Surrogate-model predictions

Formula & Theory & Remark & Ideal work of separation [J/m^2] \\
\hline
P6$_{3}$/mcm Ti$_{5}$Si$_{3}$ (0001) on a P$\bar{3}$m1 Tm$_{2}$O$_{2}$S (0001) substrate & surrogate r2SCAN+rVV10 & this method failed a lab check: work of separation & 2.27 \\